Estimates for ideal, clean interfaces

At the ML-r2SCAN+rVV10 level, a film of rhombohedral Ti8C5(0001) on tetragonal hafnium oxide (101) (remark: this method failed a lab check: work of separation) shows a work of separation of 3.53 J/m².